Machine-learning estimates, not calculations

## K3Bi(0001) with a Pt(111) overlayer
ML-r2SCAN+rVV10 results
remark: this method failed a lab check: work of separation
interface separation energy: 1.47 J/m^2

## PdCu3(100) with a Bi2Ru2O7(100) overlayer
ML-r2SCAN+rVV10 results
interface separation energy: 1.74 J/m^2

## Pnma Ca2Si(001) on Fddd RuGa2(111)
ML-r2SCAN+rVV10 results
interface separation energy: 1.82 J/m^2

## GdSb(100) with a Zr2Si(101) overlayer
ML-r2SCAN+rVV10 results
interface separation energy: 2.12 J/m^2

## P4/mmm TiAl(101) on Pna21 CdP2(100)
ML-r2SCAN+rVV10 results
remark: this method failed a lab check: work of separation
interface separation energy: 1.83 J/m^2

## RuIn3(001) with a Mo5Ge3(100) overlayer
ML-r2SCAN+rVV10 results
remark: this method failed a lab check: work of separation
interface separation energy: 2.29 J/m^2

## MoO3(100) with a TiNiSn(100) overlayer
ML-r2SCAN+rVV10 results
interface separation energy: 1.75 J/m^2

## Ba2SnO4(001) with a KF(100) overlayer
ML-r2SCAN+rVV10 results
interface separation energy: 0.36 J/m^2

## BiOBr(001) with a Zr5Te4(110) overlayer
ML-r2SCAN+rVV10 results
remark: this method failed a lab check: work of separation
interface separation energy: 0.58 J/m^2

## P63/mmc Be(10-10) on Cmcm SnSe(010)
ML-r2SCAN+rVV10 results
remark: this method failed a lab check: work of separation
interface separation energy: 0.9 J/m^2

## SnO2(100) with an InS(100) overlayer
ML-r2SCAN+rVV10 results
interface separation energy: 0.39 J/m^2

## Ag2BaGeS4(110) with a Cu2SiS3(010) overlayer
ML-r2SCAN+rVV10 results
interface separation energy: 0.64 J/m^2